Learned estimates of DFT results:

Task: estimate the ML-r²SCAN+rVV10 result for CuAu(101) on Sc2Si2O7(110) (thortveitite structure) (remark: this method failed a lab check).
Answer: interface separation energy 0.67 J/m²

Q: What does ML-r²SCAN+rVV10 give for MoSeS3Cl (P-1, no. 2)?
A: The formation energy from the elements is -0.61 eV per atom.

Q: What does ML-DFT-r2SCAN give for an Os3Ir gate on a-ZrO2, with 7 O/nm² at the interface (remark: a learned potential made the glass; this method failed a lab check)?
A: The effective metal work function is 5.45 eV.

Task: estimate the ML-DFT-HSE06 result for Te_Bi in bismuth antimonate (BiSbO4) (C2/c, no. 15) (remark: further charges may be stable).
Answer: ε(1+/0) − Ev 3.20 eV

Q: What does ML-r²SCAN+rVV10 give for Sn2GeS3 (Pnma, no. 62) (at T = 300 K)?
A: The κL (isotopically pure) is 1.89 W m⁻¹ K⁻¹.

Task: estimate the ML-r²SCAN+rVV10 result for Ti(0001) on MoB2(10−14) (rhombohedral MoB2 structure) (remark: this method failed a lab check).
Answer: interface separation energy 5.24 J/m²

Task: estimate the ML-r²SCAN+rVV10 result for KYS2 (10-14)/La2GeI2 (0001) (remark: this method failed a lab check).
Answer: work of separation per unit area 0.25 J/m²

Q: What does ML-r²SCAN+rVV10 give for the Zn8Ru(1 1 2) surface (I4/mmm, no. 139)?
A: The work function φ is 4.35 eV.

Q: What does ML-DFT-r2SCAN give for Ca3Mg5S8 (R-3m, no. 166)?
A: The elastic shear modulus is 48.9 GPa.

Q: What does ML-r²SCAN with HSE06 band edges give for Ga_Ge in Bi2Ge3O9 (P63/m, no. 176) (remark: further charges may be stable)?
A: The ε(0/1−) − Ev is 0.90 eV.

Task: estimate the ML-r²SCAN+rVV10 result for amorphous Pt0.37Si0.63 (2.604 g/cm3) (remark: a learned potential made the glass).
Answer: formation energy E_f -0.29 eV per atom

Q: What does ML-DFT-r2SCAN give for CsRu2Sn2 (I4/mmm, no. 139)?
A: The elastic shear modulus is 18.1 GPa.

Q: What does ML-DFT-r2SCAN give for amorphous Ge0.94Zr0.06O2 (remark: a learned potential made the glass)?
A: The DC dielectric constant is 6.15.

Q: What does ML-DFT-r2SCAN give for the F impurity in Au at T = 450 K?
A: The free energy of grain boundary segregation is -0.49 eV.

Q: What does ML-DFT-r2SCAN give for Hf3Fe11Si4 (P6/mmm, no. 191)?
A: The predicted electronic band gap is 0.00 eV.

Task: estimate the ML-r²SCAN with HSE06 band edges result for V_Sb in YPdSb (F-43m, no. 216) (remark: further charges may be stable).
Answer: ε(1+/0) − Ev 0.20 eV

Q: What does ML-r²SCAN on a learned potential's paths give for Zn_i migration in zinc metatitanate (ZnTiO3) (P4mm, no. 99) (ion charge: 2, path: the easiest)?
A: The migration energy ΔEm is 0.50 eV.

Q: What does ML-DFT-r2SCAN give for V_Si⁰ in Bi2Si2O7 (P21/c, no. 14) (Si-rich chemical potentials)?
A: The formation enthalpy is 11.93 eV.

Task: estimate the ML-DFT-r2SCAN result for the (1 1 1) face of sodium magnesium fluoride (NaMgF3) (P21/c, no. 14).
Answer: E_surf 0.72 J/m²

Q: What does ML-DFT-r2SCAN give for the CuGa5(3 0 1) surface (I4/mcm, no. 140)?
A: The E_surf is 0.62 J/m².

Task: estimate the ML-r²SCAN+rVV10 result for Bi (0001) in contact with fluorite-type CaF2 (111) (remark: this method failed a lab check).
Answer: interface separation energy 0.20 J/m²

Q: What does ML-DFT-r2SCAN give for HfTa2Mg3 (P-1, no. 2)?
A: The elastic shear modulus is 40.5 GPa.

Task: estimate the ML model of a dielectric-dependent hybrid with spin–orbit coupling result for LaLuO3/KNbO3 (substrate: BaSn0.25Ti0.75O3(001)) (remark: this method failed a lab check).
Answer: valence band offset ΔEv (positive if lower in KNbO3) 0.25 eV

Q: What does ML-r²SCAN+rVV10 with HSE06 band edges give for Fe (100)/1L-WSi2N4 (remark: this method failed a lab check)?
A: The n-type Schottky barrier is 0.22 eV.

Task: estimate the ML-r²SCAN+U and HSE06 result for V5Zn3Cu2Bi5O25 (P-1, no. 2).
Answer: static dielectric constant 18.9

Q: What does ML-DFT-r2SCAN give for C17H17BrO4 (P-1)?
A: The effective mass of holes is 11.3 m_e.

Task: estimate the ML-r²SCAN+rVV10 with HSE06 band edges result for Ir (110)/1L-SnS (remark: this method failed a lab check).
Answer: n-type Schottky barrier 0.72 eV

Task: estimate the ML-DFT-r2SCAN result for Ba3Pd7Pt2 (R-3m, no. 166).
Answer: incompressibility 102 GPa

Task: estimate the ML-DFT-r2SCAN result for the Rh2Pd3Pt3(1 0 1) surface (Pmmm, no. 47).
Answer: E_surf 1.98 J/m²

Q: What does ML-DFT-r2SCAN give for Mg2SiIr2Ru (C2/m, no. 12)?
A: The plasma frequency ωp is 4.01 eV.

Task: estimate the ML model of a learned potential result for amorphous Ge0.29Si0.43As0.12Te0.16.
Answer: density ρ 4.35 g/cm^3

Q: What does ML-r²SCAN+rVV10 give for amorphous Si54Pt29Ca17 oxynitride with 17% N (remark: a learned potential made the glass)?
A: The formation energy E_f is -2.42 eV per atom.